These calculated values have been blurred a little, so none is exact

We ran approximate HSE06 on the Be_B-C_N complex in h-BN in P63/mmc and found that its binding energy (attraction positive) for Be_B(0) + C_N(+1) → Be_B–C_N(+1) is 0.36 eV.